Surrogate-model predictions

Formula, Method, Remark, Work of separation [J/m²]
P213 CoSi(100) on Pm-3m FeNi3(111), ML-predicted r2SCAN+rVV10, -, 4.08
hexagonal YCuO2 (10-10) with a bct In (001) overlayer, ML-predicted r2SCAN+rVV10, this method failed a lab check: work of separation, 0.69
Sr (111) deposited on IrO2 (110), ML-predicted r2SCAN+rVV10, "this method has passed no lab check, and failed one on pairs that react", 3.53
I4/mmm SrO2(001) on Cmcm AgCuS(010), ML-predicted r2SCAN+rVV10, -, 0.27
tetragonal Nb5Si3 (101) with a monoclinic Ta6S (001) overlayer, ML-predicted r2SCAN+rVV10, -, 4.76
cubic Ge (111) with a trigonal BaMg2As2 (0001) overlayer, ML-predicted r2SCAN+rVV10, -, 1.11
orthorhombic AlO2H (100) with a CuAu-type NbIr (110) overlayer, ML-predicted r2SCAN+rVV10, this method failed a lab check: work of separation, 0.85
Ta(110) on SrSnO3(001) (orthorhombic perovskite structure), ML-predicted r2SCAN+rVV10, this method failed a lab check: a work of adhesion's change between two substrates, 4.07
R-3m Ba3Nb2O8(0001) on P63/mmc K3Sb(0001), ML-predicted r2SCAN+rVV10, -, 0.92
tetragonal LaOF (001) with a cubic SrS (100) overlayer, ML-predicted r2SCAN+rVV10, -, 1.19
cubic LaMg (100) with a cubic Mo3Ga (110) overlayer, ML-predicted r2SCAN+rVV10, -, 3
monoclinic Ga2O3 (100) with an α-Ta (110) overlayer, ML-predicted r2SCAN+rVV10, this method failed a lab check: work of separation, 2.08
R-3m RbLuO2(0001) on F-43m CdSe(110), ML-predicted r2SCAN+rVV10, -, 0.31
P63/mmc Re(10-10) on I-42d CuGaS2(101), ML-predicted r2SCAN+rVV10, this method failed a lab check: work of separation, 2.13
tetragonal BaTiO3 (100) with an orthorhombic BaMgF4 (010) overlayer, ML-predicted r2SCAN+rVV10, -, 1.16
I41/amd Mo2N(101) on P4/mmm TaRu(101), ML-predicted r2SCAN+rVV10, -, 5.17
P4/mmm TiAl(001) on P63/mmc Mg(0001), ML-predicted r2SCAN+rVV10, -, 2.7
trigonal SiO2 (10-11) with a hexagonal PtSn (10-10) overlayer, ML-predicted r2SCAN+rVV10, this method failed a lab check: work of separation, 1.58
tetragonal Ba2SnO4 (001) with a cubic BaS (100) overlayer, ML-predicted r2SCAN+rVV10, -, 0.43
orthorhombic CaBr2 (010) with a tetragonal Bi2O2Te (103) overlayer, ML-predicted r2SCAN+rVV10, -, 0.35
L12 Ni3Si (111) with a cubic YPt3 (111) overlayer, ML-predicted r2SCAN+rVV10, -, 3.5
cubic RuAl (110) with a L21 Co2MnSn (110) overlayer, ML-predicted r2SCAN+rVV10, -, 4.83
monoclinic BiVO4 (010) with an orthorhombic FeSe2 (101) overlayer, ML-predicted r2SCAN+rVV10, -, 0.39
Pca21 HfO2(100) on I4/mmm CsAuCl3(001), ML-predicted r2SCAN+rVV10, -, 0.37